# A fitted model's guesses for known or invented materials (not calculations)

Crystal, Symmetry, Case, Theory, Remark, Result
PtCuHf4, "I422, No. 97", -, ML-DFT (r2SCAN), -, maximum plasma energy ħω_p 3.02 eV
AgAs3O9, "C2221, No. 20", temp. 300 K, ML-DFT (r2SCAN), -, coherence contribution to lattice thermal conductivity in percent 17.2
In7FeO12, C2/c, -, ML-DFT (r2SCAN), -, Fröhlich α (electrons) 1.06
Sn2CaSrS4, "P2/m, No. 10", -, ML-r2SCAN+rVV10, -, ν 0.261
GeTeO4, "R-3m, No. 166", -, ML-r2SCAN+rVV10, -, D_calc 5.93 g/cm^3
YV5N6, C2/m, -, ML-DFT (r2SCAN), -, reflectance at the local minimum of the reflection spectrum 36.8 %
Ho3Pr2Na5F20, "Pm, No. 6", -, ML-DFT (r2SCAN), 4f levels left out, predicted lowest direct bandgap 7.65 eV
In4Ca5Sr5As2Se4, "P4/mmm, No. 123", -, ML-DFT (r2SCAN), -, interband imaginary permittivity ε″ at 0.75 eV 5.2
VTa2Sr3O9, "P-3m1, No. 164", -, ML-r2SCAN+U, -, E(next same-spin CB) − E(lowest CB) 0.21 eV
LaGaO3, P63/mmc, (0001) surface, ML-DFT (r2SCAN), -, predicted electronic band gap of the surface 3.36 eV
IrMo3Ni3Ca9O4, "Pn-3, No. 201", -, ML-DFT (r2SCAN), -, formation energy per atom including spin-orbit coupling -1.17 eV atom⁻¹
film of Fe(110) on BaO(110), -, -, ML-r2SCAN+rVV10, this method failed a lab check, "effective work of adhesion min(W_sep, 2γ_metal) 1.57 J m⁻²"
La2OS2, "Pnma, No. 62", -, ML-r2SCAN with spin–orbit coupling, -, electronic band gap at the r2SCAN+SOC level 2.45 eV
SnRb2F4, "Cmcm, No. 63", -, ML-r2SCAN shifted to the HSE06 gap, -, Δn(589 nm) 0.157
Ga5LiSe4S4, "P-42m, No. 111", -, ML-r2SCAN shifted to the HSE06 gap, -, direct optical absorption coefficient α at λ = 589 nm 0.0 per μm
Ga9In3Sc4Y2, "Cm, No. 8", -, ML-DFT (r2SCAN), -, interband imaginary permittivity ε″ at 1.25 eV 34.7